Surrogate-model predictions

ML-estimated HSE predicts that a complex of a carbon-on-oxygen substitution and a silicon-on-tin substitution in rutile SnO₂ in #136 (remark: shallow levels aren't counted) has a (+4/+6) transition level above the valence band of 1.07 eV.
ML-predicted HSE gives Hf on Y's site next to La on Y's site in cubic Y2O3 in Ia-3 an association energy (Hf_Y[+1] + La_Y[+1] -> (Hf_Y–La_Y)[+2], energy cost of separating the pair) of -0.07 eV.
estimated HSE predicts that a complex of an arsenic-on-oxygen substitution and a strontium-on-silicon substitution in zircon-type HfSiO₄ has an association energy (As_O[+1] + Sr_Si[-2] -> (As_O–Sr_Si)[-1], energy cost of separating the pair) of 2.37 eV.
ML-HSE predicts that N on O's site next to interstitial C in monoclinic ZrO2 in P21/c has an association energy (Fermi level at the host's own trapped hole's level, energy cost of separating the pair) of -3.38 eV.
surrogate HSE predicts that a complex of a boron-on-hafnium substitution and the nickel interstitial in baddeleyite-type HfO₂ has an association energy (neutral defects, energy cost of separating the pair) of 4.15 eV.
ML-estimated HSE gives a complex of a nitrogen-on-oxygen substitution and a tellurium-on-oxygen substitution in MgO in #225 (remark: shallow levels aren't counted) a (0/+1) donor level above the valence band of 2.43 eV.
ML-predicted HSE gives a complex of a phosphorus-on-zinc substitution and the beryllium interstitial in zinc-blende ZnTe (remark: shallow levels aren't counted) a (-1/+1) transition level above the valence band of 1.76 eV.
ML-predicted HSE gives a complex of a beryllium-on-indium substitution and the cobalt interstitial in zinc-blende InP an association energy (Be_In[-1] + Coᵢ[+2] -> (Be_In–Coᵢ)[+1], energy cost of separating the pair) of 1 eV.
surrogate r²SCAN gives C migration by the interstitial mechanism in GaSb in F-43m (zinc-blende, charge -2) a migration barrier of 0.88 eV.
estimated HSE gives a complex of a chlorine-on-carbon substitution and an iron-on-carbon substitution in 4H-SiC in #186 (remark: shallow levels aren't counted) a (+1/+2) double donor level above the valence band of 1.47 eV.
estimated HSE predicts that a complex of a tantalum-on-zinc substitution and a missing sulfur atom in zinc-blende ZnS in #216 has an association energy (Ta_Zn[0] + v_S[0] -> (Ta_Zn–v_S)[0], energy cost of separating the pair) of 1.16 eV.
ML-HSE predicts that Cd on Al's site next to Na on Al's site in alpha-Al2O3 in R-3c has an association energy (Fermi level at the valence band maximum, energy cost of separating the pair) of 0.16 eV.